Predictions of a model fitted to DFT for possibly hypothetical materials:

ML-DD-RSH-CAM predicts that antisite O on the Se sublattice in Se16O31 (C2, #5) (remark: further charges may be stable) has a (1-/0) thermodynamic transition level above the valence band edge of 2.52 eV. ML-hybrid DFT (HSE06) predicts that Mg vacancy in Mg3ZnS4 (P-4m2) (remark: further charges may be stable) has a (1-/0) thermodynamic transition level above the valence band edge of 1.54 eV. ML-r2SCAN+rVV10 with HSE06 band edges predicts that a Sb substitutional on Te in magnesium beryllium telluride (Mg3Be4Te7) (P3m1, #156) (remark: further charges may be stable) has a (1-/0) thermodynamic transition level above the valence band edge of 0.56 eV. ML-r2SCAN+rVV10 with HSE06 band edges gives a vanadium substitutional on Sr in strontium telluride (SrTe) (Fm-3m, #225) (remark: further charges may be stable) a (1-/0) thermodynamic transition level above the valence band edge of 2.11 eV. ML-DD-RSH-CAM predicts that an Al substitutional on La in lanthanum titanium oxide (La2TiO5) (Pnma, #62) (remark: further charges may be stable) has a (1-/0) thermodynamic transition level above the valence band edge of 5.56 eV. ML-hybrid DFT (HSE06) predicts that Mn on Ga's site in AgCuInGaTe4 (I-4) (remark: further charges may be stable) has a (1-/0) thermodynamic transition level above the valence band edge of 0.04 eV. ML-hybrid DFT (HSE06) predicts that a Ga substitutional on As in BaAs2O6 (C2/c, #15) (remark: further charges may be stable) has a (1-/0) thermodynamic transition level above the valence band edge of 1.47 eV. ML-r2SCAN with HSE06 band edges gives P on O's site in SrAu2O4 (I41/a) (remark: further charges may be stable) a (1-/0) thermodynamic transition level above the valence band edge of 2.34 eV. ML-hybrid DFT (HSE06) predicts that a N substitutional on O in silver gallium aluminum oxide (Ag2GaAlO4) (P-3m1, #164) (remark: further charges may be stable) has a (1-/0) thermodynamic transition level above the valence band edge of 0.80 eV. ML-DD-RSH-CAM predicts that Se vacancy in CaMnHf2Se6 (P2/m) (remark: further charges may be stable) has a (1-/0) thermodynamic transition level above the valence band edge of 1.94 eV. ML-DD-RSH-CAM predicts that C on Se's site in MgZnTeSe (R3m) (remark: further charges may be stable) has a (1-/0) thermodynamic transition level above the valence band edge of 0.59 eV. ML-hybrid DFT (HSE06) predicts that antisite Ge on the S sublattice in Ag2ZnGeS4 (I-4, #82) (remark: further charges may be stable) has a (1-/0) thermodynamic transition level above the valence band edge of 1.57 eV. ML-DD-RSH-CAM gives a N substitutional on Te in Cu2CdGeTeSe3 (Cm, #8) (remark: further charges may be stable) a (1-/0) thermodynamic transition level above the valence band edge of 0.10 eV. ML-r2SCAN with HSE06 band edges gives a Co substitutional on Zr in zirconium titanium oxide (Zr3TiO8) (I-42m, #121) (remark: further charges may be stable) a (1-/0) thermodynamic transition level above the valence band edge of 1.39 eV. ML-r2SCAN with HSE06 band edges gives an As substitutional on Se in bismuth scandium selenide (BiScSe3) (P21/m, #11) (remark: further charges may be stable) a (1-/0) thermodynamic transition level above the valence band edge of 0.16 eV. ML-r2SCAN with HSE06 band edges gives a C substitutional on P in AlSiP3 (Pnma, #62) (remark: further charges may be stable) a (1-/0) thermodynamic transition level above the valence band edge of 0.02 eV. ML-r2SCAN+rVV10 with HSE06 band edges predicts that an As substitutional on N in sodium tin nitride (NaSnN3) (P-1, #2) (remark: further charges may be stable) has a (1-/0) thermodynamic transition level above the valence band edge of 1.88 eV. ML-DD-RSH-CAM gives F on Se's site in SiSe2 (Ibam) (remark: further charges may be stable) a (1-/0) thermodynamic transition level above the valence band edge of 2.37 eV. ML-hybrid DFT (HSE06) predicts that a N substitutional on O in majindeite (Mg2Mo3O8) (remark: further charges may be stable) has a (1-/0) thermodynamic transition level above the valence band edge of 1.16 eV. ML-r2SCAN with HSE06 band edges gives a Cl substitutional on O in Bi2(SeO4)(TeO3)2 (C2/c, #15) (remark: further charges may be stable) a (1-/0) thermodynamic transition level above the valence band edge of 2.73 eV. ML-DD-RSH-CAM gives a N substitutional on O in tantalum oxide (Ta2O5) (C2/c, #15) (remark: further charges may be stable) a (1-/0) thermodynamic transition level above the valence band edge of 2.77 eV. ML-r2SCAN+rVV10 with HSE06 band edges gives a Mn substitutional on Te in Te2SeO7 (Pmn21, #31) (remark: further charges may be stable) a (1-/0) thermodynamic transition level above the valence band edge of 1.74 eV. ML-r2SCAN with HSE06 band edges predicts that antisite Ba on the Bi sublattice in Ba2Bi(CO3)2F3 (Pbcn, #60) (remark: further charges may be stable) has a (1-/0) thermodynamic transition level above the valence band edge of 1.45 eV.